Learned estimates of DFT results for possibly hypothetical materials (not simulated directly).

When amorphous Si36Sb35Al18P11 oxide is calculated with ML-r2SCAN+rVV10 (remark: a learned potential made the glass), the mass density ρ<sub>m</sub> is 3.59 g cm⁻³.